Eu2TiCl8 is characterized by a room-temperature ML-estimated ΔH_f of -2.46 eV atom⁻¹.

# room-temperature ML-estimated formation enthalpy for ZrGe12
value = '-0.11 eV/at.'

Slide 4: LaCoAs6Se6O6 at a glance
ML-estimated formation enthalpy: -1.0 eV per atom

Importantly, the ML-estimated enthalpy of formation from the elements of BClO (R3m) is -1.82 eV/atom.